Properties predicted by machine learning for real and hypothetical materials:

ML-GGA-PBEsol run on (10-11) Th5Nb3 surface in P63/mcm, No. 193 finished: work function = 3.30 eV
ML-r²SCAN run on (31-1) Rb4Hg2O surface in C2/m, No. 12 finished: work function = 1.98 eV
ML-r²SCAN run on Ta4NiC4 in I4/m, (001) surface finished: work function = 3.88 eV
ML-r²SCAN run on Fe7Ti in P4/mmm, (110) surface finished: work function = 4.57 eV
ML-r²SCAN run on Au6AlSi in Fm-3m, (110) surface finished: work function = 4.79 eV
ML-r²SCAN run on (211) Sc2InSn3 surface in I41/amd, No. 141 finished: work function = 4.01 eV
ML-r²SCAN run on (11-23) Sc3Ru4In surface in R-3m, No. 166 finished: work function = 3.81 eV
ML-r²SCAN run on (10-12) Mn3AuAs4 surface in P-3m1, No. 164 finished: work function = 4.76 eV
ML-r²SCAN run on ScAs in Fm-3m, (100) surface finished: work function = 4.35 eV
ML-r²SCAN run on (110) YCd surface in Pm-3m, No. 221 finished: work function = 3.67 eV
ML-r2SCAN+rVV10 run on (013) Ba3PtAs surface in Pmma, No. 51 finished: work function = 2.35 eV
ML-r²SCAN run on (103) CaAu2Ir2 surface in I4/mmm, No. 139 finished: work function = 4.37 eV
ML-r²SCAN run on CuIn in P213, (211) surface finished: work function = 4.24 eV
ML-r²SCAN run on SnPd2Pt2 in I4/mmm, (101) surface finished: work function = 4.85 eV
ML-r²SCAN run on (241) Ni2ZnB surface in Cmme, No. 67 finished: work function = 4.92 eV
ML-r²SCAN run on (10-11) SrZn2 surface in P63/mmc, No. 194 finished: work function = 2.38 eV
ML-r²SCAN run on (10-11) V4Co7Ge surface in P-3m1, No. 164 finished: work function = 4.18 eV
ML-r2SCAN+rVV10 run on (111) MnAu3Ga4 surface in P4/mmm, No. 123 finished: work function = 4.49 eV
ML-r²SCAN run on (100) V4O surface in I4/mmm, No. 139 finished: work function = 4.05 eV
ML-r2SCAN+rVV10 run on Li3RhIn4 in Pma2, (110) surface finished: work function = 3.62 eV
ML-r²SCAN run on FeCoAs in Fmmm, (100) surface finished: work function = 4.45 eV
ML-r²SCAN run on (20-1) La5Al12 surface in C2/m, No. 12 finished: work function = 3.19 eV
ML-r²SCAN run on (11-20) Sc10SiTeAs2C2S4 surface in R32, No. 155 finished: work function = 3.24 eV
ML-GGA-PBEsol run on (211) Ru3OsSi4 surface in Im-3m, No. 229 finished: work function = 4.87 eV